# Approximate values from a learned model for materials that may not exist

glassy ZnO-TiO2-Nb2O5 (molar ratio 44.1:42.9:13); ML-r2SCAN+rVV10 (remark: a learned potential made the glass); Young's modulus 98 GPa
amorphous Cu55P45 oxide; ML-r2SCAN+rVV10 (remark: a learned potential made the glass); Young's modulus 59 GPa
glassy Hf0.63Ba0.37O1.15N0.32; ML-r2SCAN+rVV10 (remark: a learned potential made the glass); Young's modulus 82 GPa
melt-quenched amorphous Co66Zr21Ni10Mo3; ML-r2SCAN (remark: a learned potential made the glass; the modulus is about 15% above a fully relaxed glass's); Young's modulus 132 GPa
amorphous La80Y20 oxide; ML-r2SCAN+rVV10 (remark: a learned potential made the glass); Young's modulus 80 GPa
glassy Te39Ge33As20S8; ML-r2SCAN+rVV10 (remark: a learned potential made the glass); Young's modulus 25.7 GPa
glassy MgO-Bi2O3 (molar ratio 82.4:17.6); ML-r2SCAN+rVV10 (remark: a learned potential made the glass); Young's modulus 84 GPa
amorphous Ti57As23Sr20 oxide; ML-r2SCAN+rVV10 (remark: a learned potential made the glass); Young's modulus 81 GPa
glassy SnO2-ZnO-WO3 (molar ratio 50:39:11); ML-r2SCAN+rVV10 (remark: a learned potential made the glass); Young's modulus 106 GPa
glassy SiO2-doped ZrO2 (16 mol% SiO2); ML-r2SCAN+rVV10 (remark: a learned potential made the glass); Young's modulus 127 GPa
amorphous Al87Mo8Ti5 oxynitride with 7% N; ML-r2SCAN+rVV10 (remark: a learned potential made the glass); Young's modulus 159 GPa
amorphous Ge51Sb13Se36; ML-r2SCAN+rVV10 (remark: a learned potential made the glass); Young's modulus 39.0 GPa
glassy HfO2-SiO2-SrO-ZrO2 (molar ratio 46:25:20:9); ML-r2SCAN+rVV10 (remark: a learned potential made the glass); Young's modulus 97 GPa
amorphous Al51Si34La15 oxynitride with 36% N; ML-r2SCAN+rVV10 (remark: a learned potential made the glass); Young's modulus 140 GPa
glassy TiO2-Al2O3-Ta2O5 (molar ratio 60.1:23.1:16.8); ML-r2SCAN+rVV10 (remark: a learned potential made the glass); Young's modulus 121 GPa
amorphous Sr65B35 oxide; ML-r2SCAN+rVV10 (remark: a learned potential made the glass); Young's modulus 53 GPa
glassy B0.48C0.46H0.06 (1.824 g/cm3); ML-r2SCAN+rVV10 (remark: a learned potential made the glass); Young's modulus 180 GPa
glassy Ge40Si39Sb21; ML-r2SCAN+rVV10 (remark: a learned potential made the glass); Young's modulus 74 GPa
glassy Ge52Se39Te9; ML-r2SCAN+rVV10 (remark: a learned potential made the glass); Young's modulus 31.9 GPa
amorphous Sb28Ge45Te27; ML-r2SCAN+rVV10 (remark: a learned potential made the glass); Young's modulus 37.7 GPa
glassy ZnO-Al2O3-SnO2 (molar ratio 79.6:10.5:9.9); ML-r2SCAN+rVV10 (remark: a learned potential made the glass); Young's modulus 103 GPa
glassy Se77In16Sb7; ML-r2SCAN+rVV10 (remark: a learned potential made the glass); Young's modulus 21.0 GPa
melt-quenched amorphous Co92B8; ML-r2SCAN (remark: a learned potential made the glass; the modulus is about 15% above a fully relaxed glass's); Young's modulus 158 GPa
glassy Si0.95H0.05 (2.364 g/cm3); ML-r2SCAN+rVV10 (remark: a learned potential made the glass); Young's modulus 115 GPa